ML estimates for materials that may not exist (not first-principles results)

compound; symmetry; method; interconnect figure of merit ρλ [×10⁻¹⁶ Ω m²]
PdRhIrCu; Pmmm; ML-r2SCAN; 7.4
La3Sc8Te5P3S3; #139; ML-r2SCAN+rVV10; 26.9
Ni6AlAs; #123; ML-r2SCAN; 23.6
VPd4Zn; #166; ML-r2SCAN; 13.8
ZnTi3N2; #194; ML-r2SCAN; 23.0
Sr4NiGe3; Pmm2; ML-r2SCAN; 33.6
Ti5Ge3O; #193; ML-r2SCAN; 21.3
Sr3Ag2Pd4; C2/m; ML-r2SCAN; 23.4